Estimated by a model fitted to DFT

ZrTe3 (001) with an Ir2Si (100) overlayer; ML-predicted r²SCAN+rVV10; work of separation: 1.92 J/m²